Source of all values: a machine-learned model estimating the named method's output, not calculations or measurements. Some random noise has been added.

The predicted interfacial segregation energy for Ta at an interstitial site at the junction of Pt2Si and Si(110) (remark: an idealized interface), using surrogate r2SCAN, is -1.9 eV.
The surrogate r2SCAN+rVV10 prediction for the relaxed adhesion energy (work per area to split the interface, minimized over which surface keeps the impurity) of delafossite-type PtCoO2(01-12) covered first with S impurities at 9.7e14 cm⁻² and then with Pd(111) (remark: this method has passed no lab check, and failed one on pairs that react) is about 0.95 J/m2.
The segregation energy per dopant atom for B on a host lattice site at the Si(001) face beneath a layer of Er5Si3 (remark: an idealized interface), according to surrogate r2SCAN, is -0.7 eV.
The surrogate r2SCAN functional places the work of separation (relaxed separated slabs minus the joined interface, per unit area, with the impurity on its preferred side) for the Co(0001)/rock salt-type TiC(110) interface with 13.3 atoms/nm² of Al (remark: not checked against measurements) at 3.7 J/m².
The surrogate HSE06 data give the defect binding energy (pair and separate parts all uncharged, positive means bound) for the nearest-neighbour pair of Li at an interstitial site and one Cd atom in place of a host Ge atom in SiGe, ordered as zinc blende (the real alloy is random) as 1.74 eV.
The short answer is that the surrogate r2SCAN+rVV10 work of separation for the Au(111)/Co2Si-type Ni2Si(210) boundary decorated with 5.6 atoms/nm² of Cl (remark: this method has passed no lab check, and failed one on pairs that react) is about 0.5 J/m2.
Entry for Si (Fd-3m) containing substitutional Pd on the Si site and B substituting for Si as nearest neighbours: surrogate HSE06 neutral-pair binding energy = 0.14 eV.
Result for the Sc interstitial adjacent to one Mo atom in an interstitial position in bixbyite Y2O3 (remark: all defects neutral), surrogate HSE06 level, defect-pair binding energy: 0.63 eV.
Within the surrogate r2SCAN approximation, the segregation energy (energy change on moving the dopant from inside the semiconductor to its most stable interface site) for a substitutional B atom in the interfacial region of Hf5Ge3/Si(110) (remark: an idealized interface) takes the value about -1.9 eV.
For reference, the surrogate HSE06 interstitial detachment energy (cost of moving the added interstitial far from the cluster, all species neutral) for an extra H atom between lattice sites attached to a monovacancy with two Bi substituted in its first shell in Si is 2.6 eV.
In the surrogate r2SCAN description of the Si_Ge substitutional defect at the Ge(110) face beneath a layer of NiSi2 (remark: an idealized interface), the segregation energy (dopant energy at the best interface site minus that inside the semiconductor) is about 0.2 eV.
In surrogate HSE06, the neutral binding energy (referenced to the two isolated neutral defects, positive if pairing is favoured) associated with Cr at a site normally held by Al adjacent to the V_Al defect in AlN is 2.2 eV.
The short answer is that the surrogate HSE06 pairing energy (isolated neutral defects minus neutral pair, positive if bound) for the 1NN complex of an extra Pd atom between lattice sites with one Ti atom in place of a host Zn atom in ZnO (P63mc) is 1.72 eV.
The pair binding energy (neutral charge states, negative if unbound) for the Fe_Ge substitutional defect and the Sr_Ge substitutional defect in adjacent positions in the SiGe, ordered as zinc blende (the real alloy is random) lattice, according to surrogate HSE06, is 1.48 eV.
For As on the Ge sublattice sitting between the NbGe2 (CrSi2 type) film and the Ge(110) surface (remark: an idealized interface), we find the surrogate r2SCAN interface segregation energy to be about -1.0 eV.
Using surrogate HSE06, we find that the neutral-state binding energy for a pair of adjacent defects in CeO2 (Fm-3m) comprising one Mn atom in place of a host Ce atom and As on the O sublattice is about 3.56 eV.
The binding energy obtained with surrogate HSE06 for a complex of the Ru_Si substitutional defect and Cu substituting for Hf at nearest-neighbour separation in hafnon, HfSiO4 (remark: all defects neutral) is 2.37 eV.
